- 1L GaTe contacted by Cu3Au(111): ML-r²SCAN+rVV10 unrelaxed work of separation W_sep 0.73 J/m²
- amorphous lanthanum silicon oxynitride (Si/(La+Si) = 0.45, N/(N+O) = 0.4): an ML model of a learned potential density ρ 5.07 g cm⁻³